CsFrRe2O8 (space group I-4, #82) was studied in ML-r2SCAN (remark: without LO-TO splitting), where its ω_max(Γ) equals 1004 cm⁻¹.

Within ML-r2SCAN, MnSe (space group F-43m) (remark: without LO-TO splitting) is found to have an ω_max(Γ) of 206 cm⁻¹.

Within ML-r2SCAN+rVV10, Sr2Ca2MgCdTe6 (space group Pca21) (remark: without LO-TO splitting) is found to have an ω_max(Γ) of 255 cm⁻¹.

Within ML-r2SCAN, Sc2V2C3 (space group C2/m, #12) (remark: without LO-TO splitting) is found to have an ω_max(Γ) of 735 cm⁻¹.

Within ML-r2SCAN, La3ScO6 (space group R-3) (remark: without LO-TO splitting) is found to have an ω_max(Γ) of 587 cm⁻¹.

Within ML-r2SCAN, SrInGaO4 (space group Pnma, #62) (remark: without LO-TO splitting) is found to have an ω_max(Γ) of 706 cm⁻¹.

MgPd2V2O8 (space group C2/m, #12) was studied in ML-r2SCAN+U (remark: without LO-TO splitting), where its ω_max(Γ) equals 906 cm⁻¹.

Within ML-r2SCAN, ordered Mg0.125Zn0.875TeO4 (space group C2, #5) (remark: without LO-TO splitting) is found to have an ω_max(Γ) of 790 cm⁻¹.

Within ML-r2SCAN, Mg3GeO (space group Pnma, #62) (remark: without LO-TO splitting) is found to have an ω_max(Γ) of 481 cm⁻¹.

Within ML-r2SCANh, NaZn2AlSe4 (space group I-42m, #121) (remark: without LO-TO splitting) is found to have an ω_max(Γ) of 369 cm⁻¹.

DyGaGe7S7O10 (space group P4/nmm) was studied in ML-r2SCAN (remark: without LO-TO splitting), where its ω_max(Γ) equals 882 cm⁻¹.

Within ML-r2SCAN, Ta2Be3 (space group Cmcm, #63) (remark: without LO-TO splitting) is found to have an ω_max(Γ) of 724 cm⁻¹.

Mg4Ge3As6Se (space group R3, #146) was studied in ML-r2SCANh (remark: without LO-TO splitting), where its ω_max(Γ) equals 318 cm⁻¹.

Ga5Bi3 (space group I4/mcm, #140) was studied in ML-r2SCAN+rVV10 (remark: without LO-TO splitting), where its ω_max(Γ) equals 170 cm⁻¹.

Zn2MnF6 (space group C2/m, #12) was studied in ML-r2SCAN (remark: without LO-TO splitting), where its ω_max(Γ) equals 483 cm⁻¹.

Within ML-r2SCAN, BaMg3SnN4 (space group Cm, #8) (remark: without LO-TO splitting) is found to have an ω_max(Γ) of 678 cm⁻¹.